Machine-learning estimates, not calculations

We ran ML-predicted r2SCAN+rVV10 on a Ca₂Si (100)/CaSe (100) junction and found that its separation work is 0.71 J m⁻².

When a Cu (100)/PtS (112) junction is calculated with ML-predicted r2SCAN+rVV10 (remark: this method failed a lab check: work of separation), the separation work is 2.36 J m⁻².

When Ni (001) on a ZrO₂ (001) (tetragonal zirconia structure) substrate is calculated with ML-predicted r2SCAN+rVV10 (remark: this method failed a lab check: a work of adhesion's change between two substrates), the ideal work of separation (W_sep) is 1.71 J m⁻².

When Mo (110) on a SnO (001) (litharge structure) substrate is calculated with ML-predicted r2SCAN+rVV10 (remark: this method failed a lab check: a work of adhesion's change between two substrates), the ideal work of separation (W_sep) is 1.73 J m⁻².

We ran ML-predicted r2SCAN+rVV10 on a Ho (0001)/trigonal SiO₂ (101̄0) junction (remark: this method failed a lab check: work of separation) and found that its separation work is 3.47 J m⁻².

When P-3m1 TiSe2(0001) on P-3m1 Sc2C(10-10) is calculated with ML-predicted r2SCAN+rVV10, the separation work is 1.93 J m⁻².

We ran ML-predicted r2SCAN+rVV10 on a CuAlSe₂ (110)/BiO₂ (001) junction and found that its separation work is 1.27 J m⁻².

When a MnIr (110)/V₂Se₉ (110) junction is calculated with ML-predicted r2SCAN+rVV10 (remark: this method failed a lab check: work of separation), the separation work is 2.37 J m⁻².